Surrogate-model predictions for known or invented materials (not first-principles results):

Within ML-DFT (r2SCAN), NbRuLi2O6 (No. 7) (T = 300 K) is found to have a lattice thermal conductivity κ_pure of isotopically pure material of 5 W/m·K.

Within ML-DFT (r2SCAN), lead(IV) sulfide (No. 122) is found to have a mean κ_lat at 300 K with no phonon–isotope scattering (r2SCAN phonon BTE) of 0.8 W/m·K.

Within ML-r2SCAN+rVV10, ReWVS6 (No. 176) (temperature: 300) is found to have a mean κ_lat at 300 K with no phonon–isotope scattering (r2SCAN phonon BTE) of 52 W/m·K.

Within ML-DFT (r2SCAN), calcium bisulfide (No. 164) (temperature: 300) is found to have a mean κ_lat at 300 K with no phonon–isotope scattering (r2SCAN phonon BTE) of 4 W/m·K.

AlGeO3 (C2/c) (at 300 K) was studied in ML-DFT (r2SCAN), where its lattice thermal conductivity κ_pure of isotopically pure material equals 20 W/m·K.

Na6Si6Bi2TeS17 (No. 166) (T = 300 K) was studied in ML-DFT (r2SCAN), where its lattice thermal conductivity κ_pure of isotopically pure material equals 0.6 W/m·K.

Within ML-r2SCAN+rVV10, Ga21Te19Se8 (No. 83) (T = 300 K) is found to have a lattice thermal conductivity κ_pure of isotopically pure material of 2.1 W/m·K.

Ga3Mg3YN6 (No. 5) was studied in ML-r2SCAN+rVV10, where its mean κ_lat at 300 K with no phonon–isotope scattering (r2SCAN phonon BTE) equals 15 W/m·K.

NbMg2N3 (No. 136) was studied in ML-DFT (r2SCAN), where its mean κ_lat at 300 K with no phonon–isotope scattering (r2SCAN phonon BTE) equals 28 W/m·K.

AgCsB2Cl8 (No. 147) (T = 300 K) was studied in ML-r2SCAN+rVV10, where its lattice thermal conductivity κ_pure of isotopically pure material equals 0.4 W/m·K.

YSmRbCsS4 (No. 51) (temperature: 300) was studied in ML-DFT (r2SCAN), where its mean κ_lat at 300 K with no phonon–isotope scattering (r2SCAN phonon BTE) equals 2.6 W/m·K.

CaMn(SO4)2 (R-3) (at 300 K) was studied in ML-r2SCAN+U, where its lattice thermal conductivity κ_pure of isotopically pure material equals 1.6 W/m·K.

Within ML-DFT (r2SCAN), Na6MgO4 (P63mc) (at 300 K) is found to have a lattice thermal conductivity κ_pure of isotopically pure material of 3 W/m·K.

Within ML-DFT (r2SCAN), Na2GeS3 (No. 14) is found to have a mean κ_lat at 300 K with no phonon–isotope scattering (r2SCAN phonon BTE) of 0.9 W/m·K.

CuMgB24C4 (No. 44) (temperature: 300) was studied in ML-DFT (r2SCAN), where its mean κ_lat at 300 K with no phonon–isotope scattering (r2SCAN phonon BTE) equals 18 W/m·K.

iron thiogallate (No. 82) (T = 300 K) was studied in ML-DFT (r2SCAN), where its lattice thermal conductivity κ_pure of isotopically pure material equals 12 W/m·K.